ML-r2SCAN+rVV10 gives amorphous Al75Hf13Cr12 oxide (remark: a learned potential made the glass) a formation energy of -3.18 eV/atom. ML-r2SCAN+rVV10 predicts that a-Al0.61Hf0.18Sr0.11Si0.1Ox (remark: a learned potential made the glass) has a formation energy of -3.32 eV/atom. ML-r2SCAN+rVV10 gives a-P0.33In0.28Sn0.2Zr0.19Ox (remark: a learned potential made the glass) a formation energy of -2.40 eV/atom. ML-r2SCAN+rVV10 predicts that amorphous Nb49Te47Si4 oxide (remark: a learned potential made the glass) has a formation energy of -2.09 eV/atom. ML-r2SCAN+rVV10 gives a-Si0.82Te0.18 (remark: a learned potential made the glass) a formation energy of 0.17 eV/atom. ML-r²SCAN predicts that amorphous Zr39B22W39 (remark: a learned potential made the glass) has a formation energy of 0.02 eV/atom. ML-r2SCAN+rVV10 predicts that a-Si0.39Ca0.38B0.14Al0.09Ox (remark: a learned potential made the glass) has a formation energy of -3.12 eV/atom. ML-r²SCAN gives Mo0.73Ti0.18Co0.09 metallic glass (remark: a learned potential made the glass) a formation energy of 0.22 eV/atom.